Rough figures, taken from calculations and perturbed at random.

Note that the approximate r2SCAN (VASP, unrelaxed) segregation energy ΔE<sub>seg</sub> vs. bulk for Si-site Ga at the junction of amorphous Ti<sub>0.50</sub>Si<sub>0.50</sub> with Si (wide sample no. 9, plane 1, site no. 5, local environment: 2 Ti, 3 Si) is about -0.98 eV.
The value we adopt for the approximate r2SCAN migration energy (E<sub>m</sub>) parallel to [0 1 0] of migration of the Co interstitial in ordered crystalline ZnGaInO<sub>4</sub> (q=+2, unpaired electrons: 3) is 0.8 eV.
For O on C's site next to a vacancy of C in 3C-SiC (F-43m), the approximate HSE06 pair binding energy for neutral defects (positive means attraction) is 2.1 eV.
According to approximate r2SCAN, the migration barrier in the (0 0 1) plane for C-vacancy-assisted migration of C-site N in 4H-SiC (q=-1) equals 3.47 eV.
The predicted 3D migration barrier for migration of the S interstitial in zinc-blende AlAs (q=0), using approximate HSE06, is 0.7 eV.
Estimated minimum energy found with respect to the nearest pair for charge +2 and defect–defect distance 4.37 Å for the O<sub>N</sub>-Hf<sub>Al</sub> associate in w-AlN (approximate r2SCAN): about -0.21 eV.
